# Learned estimates of DFT results for real and hypothetical materials (not first-principles results)

When Fe2PtSi (space group P4/mmm) is calculated with ML-DFT (r2SCAN), the reflectance (650 nm) is 58.3 %. We ran ML-DFT (r2SCAN) on Ra7Sn2Nb4O21 (space group R-3m) (temperature: 300 K) and found that its frequency below which heat is carried (90%) is 186 cm-1. When La2CuAg3Ga4 (space group P-4m2) is calculated with ML-DFT (r2SCAN), the absorption of a small sphere in water (700 to 1350 nm) is 5.61 μm²/μm³. We ran ML-DFT (r2SCAN) on EuRu2Si2 (space group I4/mmm) and found that its reflectance (550 nm) is 43.9 %. We ran ML-DFT (r2SCAN) on La2Cu3ScSi4 (space group P-4m2) and found that its universal anisotropy index is 0.175. We ran ML-r²SCAN+rVV10 on GeTe2F5 (space group C2/m) and found that its reflectance (450 nm) is 16.3 %. We ran ML-DFT (r2SCAN) on Cr3C (space group Pmmn) and found that its states at the Fermi level is 0.542 per eV per atom. When HoPt4Pd (space group F-43m) is calculated with ML-DFT (r2SCAN), the reflectance (633 nm) is 58.6 %.